Surrogate-model predictions

Calculations on cubic InAs (111)A with a hexagonal Sr (10-10) overlayer with surrogate r2SCAN+rVV10 (remark: this method failed a lab check: work of separation) yield an ideal work of separation (W_sep) of 1.9 J/m^2.
Calculations on tetragonal Y2BiO2 (001) with a hexagonal Ti2AlC (0001) overlayer with surrogate r2SCAN+rVV10 yield an ideal work of separation (W_sep) of 3.36 J/m^2.
Calculations on rhombohedral GaF3 (01-12) with a hexagonal Mg (10-10) overlayer with surrogate r2SCAN+rVV10 (remark: this method failed a lab check: work of separation) yield an ideal work of separation (W_sep) of 2.12 J/m^2.
With surrogate r2SCAN+rVV10, we obtain for Pm-3m LiTl(110) on Pnnm FeSe2(001) (remark: this method failed a lab check: work of separation) an ideal work of separation (W_sep) of 1.3 J/m^2.
Calculations on monoclinic BiO2 (100) with an orthorhombic Pd2B (110) overlayer with surrogate r2SCAN+rVV10 (remark: this method failed a lab check: work of separation) yield an ideal work of separation (W_sep) of 1.08 J/m^2.
With surrogate r2SCAN+rVV10, we obtain for tetragonal AlInAs2 (001) [zincblende (100)] with a B2 TbMg (100) overlayer (remark: this method failed a lab check: work of separation) an ideal work of separation (W_sep) of 2.42 J/m^2.
With surrogate r2SCAN+rVV10, we obtain for tetragonal BaTiO3 (100) with a hexagonal ZnO (10-10) overlayer an ideal work of separation (W_sep) of 1.53 J/m^2.
With surrogate r2SCAN+rVV10, we obtain for B-terminated ScB2 (0001) with a Co (0001) overlayer (remark: this method has passed no lab check, and failed one on pairs that react) a separation work of 5.38 J/m^2.